Th3Te (Cmcm), (110) surface
functional: ML-LDA
work function: 3.4 eV